Properties predicted by machine learning (not calculations).

amorphous SrO on top of 1L WSe2 / ML-r2SCAN with hybrid band edges (remark: a learned potential made the glass; this method failed a lab check) / CBO (SrO minus WSe2) 2.2 eV
rhombohedral Ag3SeF (No. 146) / ML-r²SCAN / valence-band hole effective mass 1.0 m_e